Task: estimate the ML-r2SCAN result for Pt3Zn intermetallic [I4/mcm].
Answer: elastic tensor component C12 197 GPa

Task: estimate the ML-r2SCAN result for La6YGa2Cu4Ag [F-43m].
Answer: elastic tensor component C12 41 GPa

Q: What does ML-r2SCAN give for NaCaBO3 [P21/c]?
A: The elastic tensor component C12 is 51 GPa.

Q: What does ML-r2SCAN give for V5Ge4 [Pnma]?
A: The elastic tensor component C12 is 65 GPa.